# Learned estimates of DFT results for known or invented materials (not first-principles results)

Calculations on CaCl2CsI (space group I4/mcm, #140) with ML-r2SCAN+rVV10 yield an electron effective mass m* of 0.58 m₀. With ML-r2SCAN+rVV10, we obtain for Br4Fr2Yb (space group I4/mmm, #139) an electron effective mass m* of 0.35 m₀. With ML-r2SCAN+U, we obtain for RaNiP2O7 (space group P21/c) an electron effective mass m* of 35 m₀. With ML-r2SCAN+rVV10, we obtain for Br2Cl2Ta (space group Immm, #71) an electron effective mass m* of 2.42 m₀. With ML-r2SCAN, we obtain for F6HgPb (space group Fm-3m, #225) an electron effective mass m* of 0.41 m₀. With ML-r2SCAN, we obtain for ordered Li2HfSe2.25S0.75 (space group C222, #21) an electron effective mass m* of 0.69 m₀. With ML-r2SCAN+rVV10, we obtain for BiMnSbS4 (space group Cmc21) an electron effective mass m* of 0.55 m₀. With ML-r2SCAN, we obtain for Ag2BeGeTe4 (space group C2/c, #15) an electron effective mass m* of 0.272 m₀. Calculations on Ag2AsKSe4 (space group Pna21, #33) with ML-r2SCAN+rVV10 yield an electron effective mass m* of 0.38 m₀. Calculations on Cs3BaUPbSe6 (space group P-6m2) with ML-r2SCAN+rVV10 yield an electron effective mass m* of 6.4 m₀. Calculations on K3O9PaU2 (space group P-3m1, #164) (carriers: electrons) with ML-HSE06 with spin-orbit coupling where it matters yield an electron effective mass m* of 4.4 m₀. Calculations on AsO12P3Rh2 (space group C2/c, #15) with ML-r2SCAN+U yield an electron effective mass m* of 3.1 m₀. Calculations on Cl6InMgRb (space group P312, #149) with ML-r2SCAN+rVV10 yield an electron effective mass m* of 0.87 m₀. With ML-r2SCAN+U, we obtain for Li2NiO2 (space group Cmc21, #36) an electron effective mass m* of 2.27 m₀. With ML-r2SCAN+rVV10, we obtain for In3O3SeTe2Y3 (space group Cmc21, #36) an electron effective mass m* of 0.62 m₀. Calculations on Cd2GeSe2Si2 (space group P21/m, #11) with ML-HSE06 with spin-orbit coupling where it matters, over all directions yield an electron effective mass m* of 0.201 m₀.